This document contains no calculations or measurements, only machine-learned estimates of what each named method would give. Some random noise has been added.

If you need the work of separation after relaxation for KCl(001) (rock salt structure) coated with Au(111), with C at a dose of 1.3e15 cm^-2 at the boundary (remark: not checked against measurements), ML-estimated r2SCAN gives 0.04 J/m2.
The table lists the ML-estimated HSE06 total complex binding energy (summed formation energies of the neutral constituents minus that of the neutral cluster) for a cluster of two Zn and two Te substituted next to a vacancy in Si as 10.1 eV.
The ML-estimated r2SCAN+rVV10 film-substrate work of separation (including relaxation, with the impurity remaining on the surface where it is more stable) for Si3N4(10-10) (β-silicon nitride structure) covered first with Al at 0.56 monolayer coverage and then with Cr(110) (remark: this method failed its lab check) is 2.5 J/m².
The table lists the ML-estimated r2SCAN best-site segregation energy for the VGe2 (CrSi2 type)/Si(001) interface with substitutional Be (remark: an idealized interface) as -2.6 eV.
The predicted best-site segregation energy for C substituting for Si at the boundary between Si(001) and a film of Er5Si3 (remark: an idealized interface), using ML-estimated r2SCAN, is -0.9 eV.
[ML-estimated HSE06] The binding energy (neutral pair relative to its separate neutral parts, positive if bound) for ZnSe containing Al on the Zn sublattice and H occupying one Se site as nearest neighbours is 1.51 eV.
With the ML-estimated HSE06 functional, the binding energy for H on the O sublattice in the first coordination shell of the F interstitial in LaAlO3 (remark: all defects neutral) works out to 3.15 eV.
The entry for a vacancy decorated with three P and one Mg on adjacent substitutional sites in Si (Fd-3m) (remark: all defects neutral) records the ML-estimated HSE06 total cluster binding energy as about 7.4 eV.
With the ML-estimated HSE06 functional, the total binding energy (energy released on assembling the neutral cluster from isolated neutral defects) for a cluster of two P and two Be substituted next to a vacancy in Si works out to 6.28 eV.
Checked the ML-estimated r2SCAN impurity-modified work of separation for Ag(111) in contact with La2SiO5(-101) (X1 oxyorthosilicate structure) across an interface containing 2/3 ML of Ti (remark: not checked against measurements) and got about 1.4 J/m2.
If ML-estimated r2SCAN is used for an interface between Tl and SiGe(110) containing a single B interstitial (remark: an idealized interface), the resulting segregation energy (energy change on moving the dopant from inside the semiconductor to its most stable interface site) is -2.3 eV.
For reference, the ML-estimated r2SCAN film-substrate work of separation (including relaxation, with the impurity remaining on the surface where it is more stable) for a layer of RuAl(110) on a substrate of YOF(0001) (rhombohedral oxyfluoride structure) with H at a dose of 1.2e15 cm^-2 sandwiched between them (remark: not checked against measurements) is about 0.35 J/m2.
Using ML-estimated HSE06, we find that the binding energy (cost of moving the two defects far apart, all species neutral) for interstitial Cl adjacent to the La_Zn substitutional defect in ZnO is 2.7 eV.
With the ML-estimated HSE06 functional, the binding energy for Co on the Ge sublattice and the P-on-Ge substitution on neighbouring sites in Ge (remark: all defects neutral) works out to about 1.8 eV.
Using ML-estimated r2SCAN, we find that the minimum segregation energy (interface minus semiconductor interior, at the most favourable site) for Zn on a host lattice site placed at the TiAl3-on-Si(111) interface (remark: an idealized interface) is about -1.53 eV.
The table lists the ML-estimated HSE06 total association energy (energy released when the vacancy and all dopants come together, all species neutral) for a vacancy whose nearest neighbours include two Se and two B in germanium as 4.7 eV.
Method: ML-estimated HSE06; property: defect binding energy (pair and separate parts all uncharged, positive means bound); structure: a single Fe interstitial and Au substituting for Cd side by side in CdTe; value: 1.9 eV.
